All results below come from a machine-learned surrogate that estimates what the named method would give; none is a calculation or measurement. Some random noise has been added.

The ML-predicted HSE06 number for the pair binding energy (energy of the isolated neutral defects minus that of the neutral pair) of a defect pair in litharge-type SnO with one Co atom in place of a host Sn atom next to the V_Sn defect is 0.13 eV.
With ML-predicted HSE06, the pairwise binding energy for a pair of adjacent defects in BN (F-43m) comprising Fe at an interstitial site and As at a site normally held by B (remark: all defects neutral) is about 0.87 eV.
In the case of the Fe interstitial next to Sc at an interstitial site in anatase TiO2, the complex binding energy (sum of the two neutral formation energies minus that of the neutral pair) from ML-predicted HSE06 is -0.5 eV.
What does ML-predicted HSE06 give for the binding energy (neutral pair relative to its separate neutral parts, positive if bound) of Zn substituting for Ga immediately neighbouring Ag occupying one Ga site in GaP (F-43m)? about 0.8 eV.
Here the defect-pair binding energy (all species neutral, positive for attraction) for the W_Sr substitutional defect with Cu on the Sr sublattice as its nearest neighbour in tetragonal SrTiO3 is given by ML-predicted HSE06 as about 2.8 eV.
Here the pairwise binding energy for a single N vacancy in Si3N4 (P63/m) after capturing interstitial vanadium (remark: all defects neutral) is given by ML-predicted HSE06 as 3.3 eV.
Density functional theory with ML-predicted HSE06 puts the neutral-pair binding energy (positive when the pair is more stable than its separate neutral parts) for an extra Ti atom between lattice sites in the first coordination shell of an interstitial Mo atom in AlN at about 2.5 eV.
Evaluating the complex binding energy (sum of the two neutral formation energies minus that of the neutral pair) for a pair of adjacent defects in InP (F-43m) comprising substitutional Sb on the P site and B substituting for In with ML-predicted HSE06 gives 0.37 eV.
Next is the S interstitial as a nearest neighbour of interstitial Au in ZnTe, where ML-predicted HSE06 puts the association energy (energy released on pairing, with all species neutral) at about 0.8 eV.
Based on ML-predicted HSE06, the neutral binding energy (referenced to the two isolated neutral defects, positive if pairing is favoured) for the V_N defect and an extra Sc atom between lattice sites side by side in orthorhombic Si2N2O is estimated at about 3.0 eV.
For the defect-pair binding energy (all species neutral, positive for attraction) of the first-neighbour pair formed by B at an interstitial site and Sb substituting for O in quartz-type GeO2, ML-predicted HSE06 yields 3.1 eV.
Here the complex binding energy (sum of the two neutral formation energies minus that of the neutral pair) for one Si atom in place of a host Mo atom immediately neighbouring a single Te atom replacing Se in monolayer MoSe2 is given by ML-predicted HSE06 as 0.8 eV.
Modelling rutile SnO2 containing a single Ti interstitial and Ru substituting for Sn as nearest neighbours with ML-predicted HSE06, one finds that the neutral-state binding energy is 3.9 eV.
In this work, the complex binding energy (sum of the two neutral formation energies minus that of the neutral pair) for the H_Mo substitutional defect as a nearest neighbour of a single Ni adatom in monolayer MoTe2 at the ML-predicted HSE06 level is 2.9 eV.
Applied to bulk 2H-WSe2 containing the C_Se substitutional defect and the Se monovacancy as nearest neighbours, ML-predicted HSE06 gives the neutral-pair binding energy (positive when the pair is more stable than its separate neutral parts) as about 0.0 eV.
